ML estimates for possibly hypothetical materials.

1. Sb/O-terminated diamond(111) interface: ML-DFT-r2SCAN interfacial energy σ -2.4 J m⁻²
2. HfOs/ZnO(10-10) interface: ML-DFT-r2SCAN interfacial energy σ -1.1 J m⁻²
3. V3B2/InAlAs2(110) interface: ML-DFT-r2SCAN interfacial energy σ 1.6 J m⁻²
4. InBi/InAs(110) interface: ML-DFT-r2SCAN interfacial energy σ 0.4 J m⁻²
5. Mg2Er/GaSb(110) interface: ML-DFT-r2SCAN interfacial energy σ -0.7 J m⁻²
6. RuB2/N-terminated diamond(111) interface: ML-DFT-r2SCAN interfacial energy σ 5.0 J m⁻²
7. NbIr3/GaN(000-1) interface: ML-DFT-r2SCAN interfacial energy σ 1.9 J m⁻²
8. Y2Au/β-Ga2O3(001) interface: ML-DFT-r2SCAN interfacial energy σ -5.1 J m⁻²
9. GdSi/BP(001) interface: ML-DFT-r2SCAN interfacial energy σ 0.5 J m⁻²
10. LaB6 on diamond(110): ML-DFT-r2SCAN interfacial energy σ 4.3 J m⁻²
11. Mo8P5 on GaAs(110): ML-DFT-r2SCAN interfacial energy σ 1.3 J m⁻²
12. CuAl/InGaAs2(001) interface: ML-DFT-r2SCAN interfacial energy σ 0.9 J m⁻²